Machine-learning estimates for known or invented materials (not first-principles results)

At the ML-r²SCAN+U+rVV10 on a learned potential's paths level, migration of the Ni vacancy in rhombohedral NiBr₂ in R-3m (ion charge: 2, path: the easiest) shows a migration energy of 1.04 eV. At the ML-HSE06 on a learned potential's paths level, O migration by the vacancy mechanism in YYbO3 in Pnma (charge: -2, path: the easiest) shows a migration energy of 0.49 eV.